A fitted model's guesses for known or invented materials.

formula, space group, theory, modulus of rigidity (G) [GPa]
cubic Al12Ti17, I-43m, ML-r2SCAN meta-GGA, 66
hexagonal Ni3Gd, P6_3/mmc, ML-DFT-LDA, 58
tetragonal BaF, P4/nmm, ML-r2SCAN+rVV10, 12
GaCu8SiPt2, C2/m, ML-r2SCAN meta-GGA, 52